# A fitted model's guesses for materials that may not exist (not calculations)

ML-hybrid DFT (HSE06) run on amorphous Se-As-Sb (24 at.% As and 15 at.% Sb, balance Se) (remark: a learned potential made the glass) finished: predicted gap without tail states = 2.01 eV
ML-DFT (r2SCAN) run on amorphous hafnium silicon barium aluminum oxide (Hf0.43Si0.26Ba0.2Al0.11O1.745) (remark: a learned potential made the glass) finished: static dielectric constant = 11.9
ML-DFT (r2SCAN) run on CaAl2As2O7 (R32), Al and Ca on each other's sites, charge: 0 finished: energy to exchange two nearby atoms = 4.55 eV
ML-DFT (r2SCAN) run on TaNiAuAl (P3) finished: bulk modulus = 188 GPa
ML-DFT (r2SCAN) run on amorphous Zn-W-Ta-O (cation ratio Zn:W:Ta = 84:8:8) (remark: a learned potential made the glass) finished: static dielectric constant = 15.0
ML-DFT (r2SCAN) run on monoclinic Y5Mg5Fe3Si3 (Cm, no. 8), (010)-oriented surface finished: surface energy = 1.17 J/m²
ML-r²SCAN+U run on Ba2CoO4 (Cmcm) finished: formation energy = -2.26 eV per atom
ML-r²SCAN+rVV10 run on amorphous S-In-Ge (37 at.% In and 5 at.% Ge, balance S) (remark: a learned potential made the glass) finished: formation energy = -0.61 eV/atom
ML-DFT (r2SCAN) run on a-HfSiO4 covered by Ag3Ir (remark: a learned potential made the glass; this method failed a lab check) finished: effective work function = 4.28 eV
ML-r²SCAN+U run on monoclinic Mg3Al2CuSb2O12 (Cm, no. 8) finished: shear modulus = 82 GPa
ML-r²SCAN+rVV10 with HSE06 band edges run on monoclinic Cu2CdGeTeSe3 (Cm, no. 8), Pm_Cd defect (remark: further charges may be stable; 4f levels left out) finished: transition level above valence band (+1/0) = 0.77 eV
ML-hybrid DFT (HSE06) run on triclinic Ba5Y2MgW2O18 (P1, no. 1), (001)-oriented surface, from the bulk band edges finished: ionization energy = 5.03 eV
ML-RPBE run on tetragonal Hf2ZnIn (P4/mmm, no. 123), (110)-oriented surface finished: adsorption energy of C by RPBE = 1.12 eV
ML-r²SCAN with HSE06 band edges run on YIr2 on β-Ga2O3(100) (remark: this method failed a lab check) finished: electron barrier = 0.28 eV
ML-DFT (PBEsol) run on monoclinic Sc6Mn2Al7Ge8C3 (C2/m, no. 12), (20-1)-oriented surface finished: work function = 4.19 eV
ML-r²SCAN+rVV10 run on rhombohedral Pt2MoMg (R-3m, no. 166), (10-14)-oriented surface finished: work function = 4.49 eV
ML-r²SCAN+rVV10 run on AgMg(110) deposited on MoB(110) (α-MoB type) (remark: this method failed a lab check) finished: work of separation = 2.42 J/m²
ML-DFT (r2SCAN) run on BeTe(001)–WB2 interface finished: interface energy = 1.91 J/m²
ML-r²SCAN+rVV10 run on orthorhombic TcSi (Cmcm, no. 63), (111)-oriented surface finished: surface energy = 2.41 J/m²
ML-r²SCAN+rVV10 with HSE06 band edges run on SnSe(010) [Cmcm] grown on PbZrO3(001) finished: valence offset (film less substrate) = 2.11 eV
ML-DFT (r2SCAN) run on a-SiO2 covered by Be3Bi (remark: a learned potential made the glass) finished: unrelaxed work of separation = 0.55 J/m²
ML-DFT (r2SCAN) run on Sc in Al at 400 K finished: free energy of segregation to grain boundaries = -0.40 eV
ML-DFT (r2SCAN) run on Al6VCo27Si14 (R-3m) finished: plasma frequency = 2.92 eV
ML-r²SCAN+rVV10 with HSE06 band edges run on ZrSiTe contact to MoSSe monolayer (Se side down) (remark: this method failed a lab check) finished: electron barrier = 1.32 eV
ML-DFT (r2SCAN) run on orthorhombic Y3Au4Al4 (Immm, no. 71) finished: formation energy = -0.81 eV per atom
ML-DFT (r2SCAN) run on a-ZrO2 covered by crystalline Hf3WC4, with 7 interfacial O atoms per nm² (remark: a learned potential made the glass; this method failed a lab check) finished: effective work function = 3.66 eV
ML-DFT (r2SCAN) run on orthorhombic PrZn2 (Imma, no. 74) finished: bulk modulus = 61 GPa
ML-r²SCAN+rVV10 run on YI3 bilayer (remark: this method failed a lab check) finished: work of separation = 0.171 J/m²
ML-HSE06+SOC run on GaAs/Al0.375Ga0.625As on ZnSe(110) (remark: this method failed a lab check) finished: hole barrier from the first layer into the second = 0.21 eV
ML-r²SCAN with HSE06 band edges run on cubic aluminum arsenide (F-43m, no. 216), Pd_Al defect, defect formation energy minimized over growth conditions (remark: further charges may be stable) finished: formation energy with Fermi level in mid gap = 2.28 eV
ML-DFT (r2SCAN) run on In (I4/mmm), dilute Cu solute finished: heat of solution from its element = 0.77 eV
ML-r²SCAN+D3 run on amorphous As-Se-S-Ge (42 at.% Se, 9 at.% S and 4 at.% Ge, balance As) (remark: a learned potential made the glass) finished: predicted gap without tail states = 1.70 eV